Surrogate-model predictions

* cubic CdSe(110) on rhombohedral RbLaS2(0001): ML-estimated r2SCAN+rVV10 work of separation (WoS) 0.2 J/m^2
* hexagonal WN(10-10) on tetragonal LaOF(101): ML-estimated r2SCAN+rVV10 (remark: this method failed a lab check: work of separation) work of separation (WoS) 1.2 J/m^2
* film of Mo(110) on K-terminated KMgF3(001): ML-estimated r2SCAN+rVV10 (remark: this method failed a lab check: a work of adhesion's change between two substrates) interfacial cleavage energy 0.3 J/m^2
* Fm-3m VH2(111) on Fm-3m HfB12(110): ML-estimated r2SCAN+rVV10 work of separation (WoS) 3.2 J/m^2
* Fm-3m LaTe(100) on 4H SiC(11-20): ML-estimated r2SCAN+rVV10 (remark: this method failed a lab check: work of separation) work of separation (WoS) 1.8 J/m^2
* orthorhombic ScGe(001) on A-type Nd2O3(0001): ML-estimated r2SCAN+rVV10 (remark: this method failed a lab check: work of separation) work of separation (WoS) 1.3 J/m^2
* rhombohedral Bi2Se3(0001) on rhombohedral RbHoO2(0001): ML-estimated r2SCAN+rVV10 work of separation (WoS) 0.3 J/m^2
* I-4 Ni3P(110) on Fm-3m Ca(100): ML-estimated r2SCAN+rVV10 work of separation (WoS) 2.4 J/m^2